Estimated by a model fitted to DFT

Compound	Method	Remark	Work of separation [J/m^2]
Ba₅Ta₄O₁₅(0001)/Ba₃Nb₂O₈(0001) interface	ML-predicted r²SCAN+rVV10	-	1.55
ZnO(101̄0)/MgAl₂C₂(101̄1) interface	ML-predicted r²SCAN+rVV10	-	1.87
Rh(001) coating on CaMoO₄(112)	ML-predicted r²SCAN+rVV10	this method failed a lab check: a work of adhesion's change between two substrates	1.08
Al₃Sc(111) coating on BeO(112̄0)	ML-predicted r²SCAN+rVV10	this method failed a lab check: a work of adhesion's change between two substrates	0.59